Surrogate-model predictions for known or invented materials (not first-principles results)

Compound	Symmetry	Theory	Mean linear thermal expansion coefficient at 300 K from r2SCAN [ppm/K]
BiBeSiBO₆	Pca2₁, no. 29	ML-r2SCAN, quasi-harmonic to first order	6.0
Ba₆Ag₂₃Pd₃PtC₂	Pmm2, no. 25	ML-r2SCAN, quasi-harmonic to first order	17.2